| crystal | method | remark | dens. [g cm⁻³] |
|---|---|---|---|
| glassy SbTeSe (atomic ratio Sb:Te:Se = 32:21:47) | ML-r²SCAN+rVV10 | a learned potential made the glass | 5.3 |
| a-CoNiTi (atomic ratio Co:Ni:Ti = 75:14:11) | ML-r2SCAN | a learned potential made the glass | 8.4 |
| amorphous Si81Al12Sr7 oxide | ML-r²SCAN+rVV10 | a learned potential made the glass | 2.5 |
| amorphous Si86Ni14 oxynitride with 16% N | ML-r²SCAN+rVV10 | a learned potential made the glass | 2.6 |